compound	symmetry	theory	optical absorption edge at 1 μm⁻¹ (direct transitions only) [eV]
Ba3Fe2MoS3O6	P21	ML-r²SCAN+U shifted to the HSE06 gap	2.4
silver hexafluorogermanate (Ag2GeF6)	P-31m	ML-r²SCAN shifted to the HSE06 gap	4.5
ClO3Sr	P2_1/m	ML-r²SCAN shifted to the HSE06 gap	2.0
BiH2LaO2	P2_1/m	ML-r²SCAN shifted to the HSE06 gap	3.4
Cl6GeInRb	F-43m	ML-r²SCAN shifted to the HSE06 gap	4.0
B6GaO18ScSr6	R-3	ML-r²SCAN+rVV10 shifted to the HSE06 gap	6.9
AgAuMo2O12Te2	P-31c	ML-r²SCAN shifted to the HSE06 gap	2.2
AsO2F	Cc	ML-r²SCAN shifted to the HSE06 gap	4.5
Cr4H7LiO16	P1	ML-r²SCAN+rVV10 shifted to the HSE06 gap	4.0
AcS4Ta	I4_1/amd	ML-r²SCAN+rVV10 shifted to the HSE06 gap	3.3
Cl4Cs2F2Pd	C2/m	ML-r²SCAN+rVV10 shifted to the HSE06 gap	3.1
CsF4H2Tl	I422	ML-r²SCAN+rVV10 shifted to the HSE06 gap	6.3
La5C4N9	Pbcm	ML-r²SCAN shifted to the HSE06 gap	2.5
H8MnO8Si9	P-1	ML-r²SCAN+rVV10 shifted to the HSE06 gap	4.3
W2O3(PO4)2	P21/m	ML-r²SCAN shifted to the HSE06 gap	4.1
B6In14N4O38Os7	Cmcm	ML-r²SCAN shifted to the HSE06 gap	2.2